formula  space group  theory  high-frequency dielectric constant ε∞
tetragonal Ac₂MnO₄  P4₂/ncm  ML-hybrid DFT (HSE06)  4.24
orthorhombic MgZn₂O₃  Immm  ML-hybrid DFT (HSE06)  3.80